Machine-learning estimates, not calculations

When Pm-3n Nb3Sn(100) on Fd-3m ZrMo2(110) is calculated with ML-predicted r2SCAN+rVV10, the work of separation W_sep is 4.18 J/m².

We ran ML-predicted r2SCAN+rVV10 on Pt3Sn(111) on a MoO2(100) substrate (remark: this method has passed no lab check, and failed one on pairs that react) and found that its work of separation W_sep is 1.68 J/m².

We ran ML-predicted r2SCAN+rVV10 on the α-GaGeTe(0001)/trigonal La2O3(0001) interface and found that its work of separation W_sep is 0.39 J/m².

We ran ML-predicted r2SCAN+rVV10 on the rock-salt InTe(111)/fcc Pt(111) interface and found that its work of separation W_sep is 2.58 J/m².

When the antifluorite Mg2Si(110)/tetragonal HfO2(100) interface is calculated with ML-predicted r2SCAN+rVV10, the work of separation W_sep is 1.51 J/m².

We ran ML-predicted r2SCAN+rVV10 on the cubic Sr3SnO(110)/SiC(110) (F-43m) interface (remark: this method failed a lab check: work of separation) and found that its work of separation W_sep is 1.52 J/m².

When the hexagonal VB2(10-12)/pyrite-type PdSb2(100) interface is calculated with ML-predicted r2SCAN+rVV10, the work of separation W_sep is 2.28 J/m².

When Pt3Sn(111) on CaTiO3(001) (orthorhombic perovskite structure) is calculated with ML-predicted r2SCAN+rVV10 (remark: this method failed a lab check: a work of adhesion's change between two substrates), the work of separation W_sep is 0.95 J/m².

We ran ML-predicted r2SCAN+rVV10 on the trigonal Ti2O(10-10)/rhombohedral AlF3(01-12) interface (remark: this method failed a lab check: work of separation) and found that its work of separation W_sep is 1.42 J/m².

When the B2 VTc(100)/tetragonal NbAs(001) interface is calculated with ML-predicted r2SCAN+rVV10, the work of separation W_sep is 4.77 J/m².

We ran ML-predicted r2SCAN+rVV10 on the fcc Al(110)/β-KBiS2(11-20) interface (remark: this method failed a lab check: work of separation) and found that its work of separation W_sep is 0.79 J/m².

When P42/mnm IrO2(110) on I4/mcm Mo2B(101) is calculated with ML-predicted r2SCAN+rVV10, the work of separation W_sep is 3.88 J/m².

When the hexagonal BaAg5(11-21)/monoclinic Pt3Si(11-1) interface is calculated with ML-predicted r2SCAN+rVV10, the work of separation W_sep is 2.41 J/m².

We ran ML-predicted r2SCAN+rVV10 on Pbcm TlF(100) on P-3m1 La2O3(01-11) and found that its work of separation W_sep is 0.39 J/m².

We ran ML-predicted r2SCAN+rVV10 on the hexagonal Hf3Al3C5(0001)/pyrite-type CuS2(110) interface and found that its work of separation W_sep is 2.63 J/m².

We ran ML-predicted r2SCAN+rVV10 on the bcc Li(110)/rhombohedral Ni3Se2(10-11) interface and found that its work of separation W_sep is 1.8 J/m².